Learned estimates of DFT results for possibly hypothetical materials (not calculations).

When a (021) slab of YAl2GaS6 (#9) is calculated with ML-r2SCAN+rVV10, the E_vac − E_VBM is 6.33 eV. We ran ML-r2SCAN+U on the (010) surface of C20H14N2O2 (P21/c) and found that its E_vac − E_VBM is 5.30 eV. When a (103) slab of Ag2FeGeS4 (#121) is calculated with ML-r2SCAN+rVV10, the E_vac − E_VBM is 5.62 eV. We ran ML-r2SCAN+rVV10 on the (101) surface of Y2In5Bi3F20 (I41/amd) and found that its E_vac − E_VBM is 5.38 eV. We ran ML-r2SCAN+rVV10 on a (310) slab of SrIn2Se4 (#108) and found that its E_vac − E_VBM is 5.67 eV. When the (100) surface of N5H4 (Cm) is calculated with ML-r2SCAN+rVV10, the E_vac − E_VBM is 5.78 eV. When a (1-10) slab of Na4Sr2Te5 (#2) is calculated with ML-r2SCAN+rVV10, the E_vac − E_VBM is 4.35 eV. When a (110) slab of LiTiCoSi (#216) is calculated with ML-r2SCAN+rVV10, the E_vac − E_VBM is 3.49 eV. We ran ML-r2SCAN on the (110) surface of Sm2Th2Mg4U2N4O11 (I4/m) (remark: 4f levels left out) and found that its E_vac − E_VBM is 4.29 eV. When the (100) surface of CaLuO(BO3) (Pnma) is calculated with ML-r2SCAN, the E_vac − E_VBM is 4.95 eV. When the (100) surface of Sn3As2SeS8 (P-43n) is calculated with ML-r2SCAN+D4, the E_vac − E_VBM is 5.76 eV. When a (010) slab of YSb3Se6 (#31) is calculated with ML-r2SCAN, the E_vac − E_VBM is 5.65 eV. We ran ML-r2SCAN on the (100) surface of CeFe4P12 (Im-3) and found that its E_vac − E_VBM is 4.95 eV. We ran ML-r2SCAN on a (100) slab of defect spinel Zn2Ti3O8 and found that its E_vac − E_VBM is 7.09 eV. When a (10-17) slab of MgCd(CO3)2 (#148) is calculated with ML-r2SCAN, the E_vac − E_VBM is 6.82 eV. When the (011) surface of PbTi7O16 (P1) is calculated with ML-r2SCAN, the E_vac − E_VBM is 7.68 eV. We ran ML-r2SCAN+rVV10 on a (011) slab of Ag47RhS24 (#38) and found that its E_vac − E_VBM is 5.38 eV. When a (100) slab of Zn3(AsS4)2·4H2O (#2) is calculated with ML-r2SCAN+rVV10, the E_vac − E_VBM is 6.18 eV. When a (02-21) slab of Cu6PS5Br (#161) is calculated with ML-r2SCAN, the E_vac − E_VBM is 5.30 eV. We ran ML-r2SCAN on the (110) surface of HgAl2SiAs4 (Pmn21) and found that its E_vac − E_VBM is 5.41 eV. When a (11-20) slab of Cd5Te4S (#156) is calculated with ML-r2SCAN+rVV10, the E_vac − E_VBM is 5.63 eV. When a (111) slab of BaCrHfO6 (#113) is calculated with ML-r2SCAN, the E_vac − E_VBM is 6.52 eV. We ran ML-r2SCAN+rVV10 on a (001) slab of Sr2AgCl5 (#2) and found that its E_vac − E_VBM is 6.71 eV. When the (111) surface of Lu2S3 (Ia-3) is calculated with ML-r2SCAN, the E_vac − E_VBM is 5.99 eV.